Estimates for ideal, clean interfaces

ML-r²SCAN+rVV10 run on PtAl(110) (P213)/platinum digermanide (110) (Pnnm) finished: work of separation (WoS) = 2.56 J/m2
ML-r²SCAN+rVV10 run on Cmcm YGe(001) on P4/nmm ZrS(001) finished: work of separation (WoS) = 0.95 J/m2
ML-r²SCAN+rVV10 run on Co2AlSi2(0001) (P-3m1)/Nb3Se4(11-20) (P63/m) finished: work of separation (WoS) = 0.88 J/m2
ML-r²SCAN+rVV10 run on Cmcm CaAg(010) on Pm-3m TmTl(111) finished: work of separation (WoS) = 1.55 J/m2